Machine-learning estimates, not calculations

According to ML-predicted r²SCAN+rVV10, Fd-3m C(100) on P2/c ScTaO4(110) has a work of separation (WoS) of 1.31 J/m².

At the ML-predicted r²SCAN+rVV10 level, the rutile-structured SiO2 (100)/Cr (110) interface (remark: this method failed a lab check: a work of adhesion's change between two substrates) shows an interfacial cleavage energy of 1.06 J/m².

At the ML-predicted r²SCAN+rVV10 level, Ti2GaC (10-10) on V2GaC (10-10) shows a work of separation (WoS) of 4.78 J/m².

At the ML-predicted r²SCAN+rVV10 level, Na (110) on IrO2 (110) shows a work of separation (WoS) of 2.48 J/m².

At the ML-predicted r²SCAN+rVV10 level, I4/mcm Ta2B(101) on P21/c LaTaO4(001) (remark: this method failed a lab check: work of separation) shows a work of separation (WoS) of 2.48 J/m².

According to ML-predicted r²SCAN+rVV10, NdMg2 (110) on Cu2ZnGeSe4 (101) (remark: this method failed a lab check: work of separation) has a work of separation (WoS) of 2.3 J/m².

At the ML-predicted r²SCAN+rVV10 level, Be (10-11) on Ti (0001) shows a work of separation (WoS) of 4.06 J/m².

According to ML-predicted r²SCAN+rVV10, ScPt (111) on TiAl (001) has a work of separation (WoS) of 3.71 J/m².

At the ML-predicted r²SCAN+rVV10 level, HfMo2 (100) on Cr3C (011) shows a work of separation (WoS) of 5.13 J/m².

At the ML-predicted r²SCAN+rVV10 level, ScAl3N4 (010) [wurtzite (11-20)] on SnSb2Te4 (0001) shows a work of separation (WoS) of 0.48 J/m².

At the ML-predicted r²SCAN+rVV10 level, Pt (100) on AlSb (110) (remark: this method failed a lab check: work of separation) shows a work of separation (WoS) of 3.55 J/m².

At the ML-predicted r²SCAN+rVV10 level, FeCo (110) on LaScO3 (100) (remark: this method failed a lab check: work of separation) shows a work of separation (WoS) of 1.68 J/m².

According to ML-predicted r²SCAN+rVV10, hexagonal Co (0001) on Ru7B3 (11-20) has a work of separation (WoS) of 4.75 J/m².

According to ML-predicted r²SCAN+rVV10, RbHoO2 (10-14) on WSe2 (0001) has a work of separation (WoS) of 0.41 J/m².

According to ML-predicted r²SCAN+rVV10, the MgGa2O4 (001)/TiN (001) interface (remark: this method failed a lab check: a work of adhesion's change between two substrates) has an interfacial cleavage energy of 2.12 J/m².

At the ML-predicted r²SCAN+rVV10 level, Fm-3m Au(100) on Fm-3m PbSe(111) (remark: this method failed a lab check: work of separation) shows a work of separation (WoS) of 0.72 J/m².